- RbErS2 (P6_3/mmc): ML-r²SCAN+rVV10 (remark: 4f levels left out) gap slope with pressure -40 meV/GPa
- NaCuTiSe3 (P2_1/m): ML-r2SCAN meta-GGA gap slope with pressure -6 meV/GPa
- BaZnIrO5 (C2/c): ML-r²SCAN+rVV10 gap slope with pressure -5 meV/GPa
- Fe3CuMo2As3O15 (P-1): ML-r²SCAN+U gap slope with pressure -16 meV/GPa
- Be2Hf2AsP3 (C2): ML-r2SCAN meta-GGA gap slope with pressure -30 meV/GPa
- Li2S(PS4) (Pnnm): ML-r2SCAN meta-GGA gap slope with pressure -33 meV/GPa
- SrV2O6 (P-31m): ML-r2SCAN meta-GGA gap slope with pressure 5 meV/GPa
- RuP2F4 (P-1): ML-r²SCAN+U+rVV10 gap slope with pressure -13 meV/GPa
- LaBO3 (P2_1/m): ML-r²SCAN+rVV10 gap slope with pressure 37 meV/GPa
- NiCdCr4S8 (F-43m): ML-r2SCAN meta-GGA gap slope with pressure -17 meV/GPa
- CaNiF4 (Cmc2_1): ML-r²SCAN+U gap slope with pressure -4 meV/GPa
- InOBr (Pmmn): ML-r²SCAN+U+rVV10 gap slope with pressure 2 meV/GPa
- KZn2(BO3)I2 (R32): ML-r2SCAN meta-GGA gap slope with pressure 68 meV/GPa
- MnN4H8Cl2 (C2/m): ML-r²SCAN+rVV10 gap slope with pressure -76 meV/GPa
- Ga4Y2O9 (P-3c1): ML-r²SCAN+U gap slope with pressure 45 meV/GPa
- SH3CrNa3O7Te2 (P2_1/m): ML-r²SCAN+rVV10 gap slope with pressure -46 meV/GPa
- ZnNi3Fe4O10 (P1): ML-r²SCAN+U gap slope with pressure -11 meV/GPa
- Ca2CdF6 (P2_1/c): ML-r²SCAN+U gap slope with pressure 41 meV/GPa
- O12H12Cl3As2Sb (P-1): ML-r²SCAN+rVV10 gap slope with pressure 3 meV/GPa
- Eu3Al2P4 (C2/c): ML-r²SCAN+rVV10 gap slope with pressure -36 meV/GPa
- C14H14CaBr2Si2O4 (P-1): ML-r²SCAN+rVV10 gap slope with pressure -107 meV/GPa
- Cs2S2O8 (P2_1/c): ML-r2SCAN meta-GGA gap slope with pressure 18 meV/GPa
- HoScS3 (Pnma): ML-r2SCAN meta-GGA (remark: 4f levels left out) gap slope with pressure -18 meV/GPa
- C2H10MnCl4Sb2 (P2_1/c): ML-r²SCAN+rVV10 gap slope with pressure -112 meV/GPa